These calculated values have been blurred a little, so none is exact

One Cu atom in an interstitial position as a nearest neighbour of substitutional Mg on the Hf site in monoclinic HfO2 was studied in approximate HSE06, where its +1/0 charge-state transition energy above the VBM equals 1.02 eV.